Surrogate-model predictions

surrogate r²SCAN+rVV10 gives a film of TaRuSb(110) on CaBr2(110) an interfacial work of separation of 0.76 J m⁻². surrogate r²SCAN+rVV10 gives a film of Mn2Au(110) on K(110) an interfacial work of separation of 0.88 J m⁻². surrogate r²SCAN+rVV10 gives a film of Li(100) on LuRh2(100) an interfacial work of separation of 2.42 J m⁻². surrogate r²SCAN+rVV10 gives a film of CuAl2(110) on Ta2Se(001) an interfacial work of separation of 0.67 J m⁻². surrogate r²SCAN+rVV10 predicts that a film of hexagonal La(0001) on Pd5B2(100) has an interfacial work of separation of 3.36 J m⁻². surrogate r²SCAN+rVV10 gives Pbca HfO2(001) on Pnma SrCaSn(100) an interfacial work of separation of 1.25 J m⁻². surrogate r²SCAN+rVV10 gives a film of Rh(110) on IrO2(101) an interfacial work of separation of 3.22 J m⁻². surrogate r²SCAN+rVV10 predicts that a film of AlB2(10-12) on Mg2Si(110) (remark: this method failed a lab check: work of separation) has an interfacial work of separation of 1.77 J m⁻². surrogate r²SCAN+rVV10 predicts that I4/mcm Hf2Ge(211) on Im-3m V(100) has an interfacial work of separation of 3.82 J m⁻². surrogate r²SCAN+rVV10 gives a film of TbMg(100) on TaP(001) an interfacial work of separation of 3.61 J m⁻². surrogate r²SCAN+rVV10 gives a film of NdSe(100) on Ni3Se2(10-11) an interfacial work of separation of 1.65 J m⁻². surrogate r²SCAN+rVV10 gives Pm-3m PaIr3(110) on R-3m MoB2(10-14) an interfacial work of separation of 4.14 J m⁻². surrogate r²SCAN+rVV10 gives a film of Ti3Ge(101) on InF3(01-12) (remark: this method failed a lab check: work of separation) an interfacial work of separation of 3.01 J m⁻². surrogate r²SCAN+rVV10 predicts that a film of Ca3VN3(010) on SiO2(101) (I-42d) has an interfacial work of separation of 2.12 J m⁻². surrogate r²SCAN+rVV10 predicts that a film of Pt2Si(100) on RuGa2(001) (remark: this method failed a lab check: work of separation) has an interfacial work of separation of 3.17 J m⁻². surrogate r²SCAN+rVV10 predicts that a film of MoP(10-11) on LaSeF(10-12) (remark: this method failed a lab check: work of separation) has an interfacial work of separation of 1.44 J m⁻².